Surrogate-model predictions

Calculations on AuSn(10-10) covered by Mo3Te4(01-12) with ML-r2SCAN+rVV10 yield an ideal work of separation (W_sep) of 0.73 J/m^2. Calculations on Ag(001) in contact with Ni2B(101) with ML-r2SCAN+rVV10 (remark: this method has passed no lab check, and failed one on pairs that react) yield a separation work of 2.69 J/m^2. Calculations on TaS2(0001) covered by Mn2Au(001) with ML-r2SCAN+rVV10 yield an ideal work of separation (W_sep) of 2.03 J/m^2. Calculations on OsAs2(010) covered by Tm(10-10) with ML-r2SCAN+rVV10 (remark: this method failed a lab check: work of separation) yield an ideal work of separation (W_sep) of 3.55 J/m^2.